Machine-learning estimates (not calculations).

ML-r2SCAN+U shifted to the HSE06 gap predicts that Sr₂AlGeRu₂O₁₀ (space group Pc) has a photon energy hν at the 1 per micron onset of direct absorption of 1.84 eV.
ML-r2SCAN shifted to the HSE06 gap predicts that Ba₃WO₆ (tribarium tungstate) (space group R3̄) has a photon energy hν at the 1 per micron onset of direct absorption of 4.75 eV.
ML-r2SCAN shifted to the HSE06 gap gives ZnCaBaF₆ (space group Imma) a photon energy hν at the 1 per micron onset of direct absorption of 8.27 eV.
ML-r2SCAN shifted to the HSE06 gap predicts that RbUSe₂O₈ (space group P2₁/c) has a photon energy hν at the 1 per micron onset of direct absorption of 4.32 eV.
ML-r2SCAN shifted to the HSE06 gap gives Ti₂ZrBa₃O₉ (space group C2/m) a photon energy hν at the 1 per micron onset of direct absorption of 3.88 eV.
ML-r2SCAN shifted to the HSE06 gap predicts that LuTl₃As₂O₆ (space group P3̄m1) has a photon energy hν at the 1 per micron onset of direct absorption of 3.65 eV.
ML-r2SCAN+U shifted to the HSE06 gap predicts that UGaSrBaO₆ (space group P1̄) has a photon energy hν at the 1 per micron onset of direct absorption of 5.32 eV.
ML-r2SCAN+U shifted to the HSE06 gap predicts that PbCoHHoP₂O₉ (space group P1̄) has a photon energy hν at the 1 per micron onset of direct absorption of 5.23 eV.
ML-r2SCAN+rVV10 shifted to the HSE06 gap predicts that Ga₂TlRbBr₈ (space group R3̄) has a photon energy hν at the 1 per micron onset of direct absorption of 4.76 eV.
ML-r2SCAN shifted to the HSE06 gap predicts that Ag₅PS₄Te (space group P4/nmm) has a photon energy hν at the 1 per micron onset of direct absorption of 1.96 eV.
ML-r2SCAN shifted to the HSE06 gap predicts that NaLi(NO3)2 (space group C2/c) has a photon energy hν at the 1 per micron onset of direct absorption of 5.68 eV.
ML-r2SCAN shifted to the HSE06 gap with spin–orbit coupling predicts that ordered Cd₀.₂₅Zn₀.₇₅Se (space group P4̄3m) has a photon energy hν at the 1 per micron onset of direct absorption of 2.00 eV.
ML-r2SCAN+rVV10 shifted to the HSE06 gap predicts that CaCdO₂H₂Cl₂ (space group P3m1) has a photon energy hν at the 1 per micron onset of direct absorption of 5.07 eV.
ML-r2SCAN shifted to the HSE06 gap predicts that IrRuCa₂O₆ (space group C2/m) has a photon energy hν at the 1 per micron onset of direct absorption of 1.45 eV.
ML-r2SCAN+rVV10 shifted to the HSE06 gap gives SrNaSeI (space group R3m) a photon energy hν at the 1 per micron onset of direct absorption of 4.08 eV.
ML-r2SCAN shifted to the HSE06 gap gives VNb₇Gd₈O₃₂ (space group C2) a photon energy hν at the 1 per micron onset of direct absorption of 4.81 eV.
ML-r2SCAN shifted to the HSE06 gap gives K3LuSb2O8 (space group P-3m1) a photon energy hν at the 1 per micron onset of direct absorption of 4.81 eV.
ML-r2SCAN shifted to the HSE06 gap with spin–orbit coupling gives Pb₂Sc₂Se₂S₄O₇ (space group P1̄) a photon energy hν at the 1 per micron onset of direct absorption of 3.06 eV.
ML-r2SCAN+rVV10 shifted to the HSE06 gap gives CsTlI2 (space group R-3m) a photon energy hν at the 1 per micron onset of direct absorption of 4.06 eV.
ML-r2SCAN shifted to the HSE06 gap gives Ca2O2Se6 (space group P21/c) a photon energy hν at the 1 per micron onset of direct absorption of 1.96 eV.
ML-r2SCAN shifted to the HSE06 gap gives ZnNi₂Sr₂O₂Se₂ (space group R3̄c) a photon energy hν at the 1 per micron onset of direct absorption of 2.03 eV.
ML-r2SCAN shifted to the HSE06 gap gives ZnTiRh₂O₆ (space group P1̄) a photon energy hν at the 1 per micron onset of direct absorption of 2.94 eV.
ML-r2SCAN+U shifted to the HSE06 gap gives PbCO₄ (space group C2/m) a photon energy hν at the 1 per micron onset of direct absorption of 2.88 eV.
ML-r2SCAN shifted to the HSE06 gap predicts that TiCa₈Li₇Ba₇F₄₈ (space group P1̄) has a photon energy hν at the 1 per micron onset of direct absorption of 2.38 eV.